# Estimates from a network trained on simulations for possibly hypothetical materials (not first-principles results)

orthorhombic NiRh6Cu2 (Fmmm) by ML-r²SCAN => predicted band-gap energy 0.00 eV
tetragonal Ca8AuP5 (I-4) by ML-r²SCAN => predicted band-gap energy 1.36 eV